Machine-learning estimates, not calculations

{"formula": "BaNbO₃(111) (Pm3̄m)/LaOF(100) (P4/nmm)", "xc": "ML-predicted r²SCAN+rVV10", "remark": "this method failed a lab check: work of separation", "work of separation per unit area [J m⁻²]": 1.1}
{"formula": "Tm₂O₂S(0001) (P3̄m1)/FeSi(100) (P2₁3)", "xc": "ML-predicted r²SCAN+rVV10", "work of separation per unit area [J m⁻²]": 1.7}
{"formula": "P63/mmc MnAs(10-10) on Fd-3m HfMo2(100)", "xc": "ML-predicted r²SCAN+rVV10", "work of separation per unit area [J m⁻²]": 3.1}
{"formula": "NiB(010) (Cmcm)/Pt(100) (Fm3̄m)", "xc": "ML-predicted r²SCAN+rVV10", "work of separation per unit area [J m⁻²]": 3.7}
{"formula": "InGaO₃(112̄0) (P6₃/mmc)/CuGaO₂(011̄2) (R3̄m)", "xc": "ML-predicted r²SCAN+rVV10", "work of separation per unit area [J m⁻²]": 1.1}
{"formula": "I-4 Zr3Te(100) on I4/mmm VNi3(001)", "xc": "ML-predicted r²SCAN+rVV10", "work of separation per unit area [J m⁻²]": 3.5}
{"formula": "Tl(0001) on CaWO₄(112)", "xc": "ML-predicted r²SCAN+rVV10", "remark": "this method failed a lab check: a work of adhesion's change between two substrates", "interface separation energy [J m⁻²]": 0.4}
{"formula": "SrMg₂Sb₂(0001) (P3̄m1)/SrIn₂P₂(0001) (P6₃/mmc)", "xc": "ML-predicted r²SCAN+rVV10", "work of separation per unit area [J m⁻²]": 1}